Estimates, from a fitted model

Similarly, the ML-estimated refractive index of NaH2AsO4 is 1.52.
Per our discussion, Ni29Dy3Si4N10 has an ML-estimated elastic constant C33 of 329 GPa.
The ML-estimated highest optical mode frequency of AlGe is usually quoted as 370 cm⁻¹.
Reminder to self: ML-estimated microhardness of Bi1.63Sb0.37Pt [Pa-3] = 533 HV.